Compound	Functional	Remark	Valence band step from In₀.₄₃₇₅Al₀.₅Ga₀.₀₆₂₅As₀.₇₅Sb₀.₂₅ to In₀.₄₃₇₅Al₀.₅₆₂₅As [eV]
InAlAs (43.75% In)–In₀.₄₃₇₅Al₀.₅Ga₀.₀₆₂₅As₀.₇₅Sb₀.₂₅ heterointerface on InP(001)	ML-HSE06+SOC	this method failed a lab check	-0.38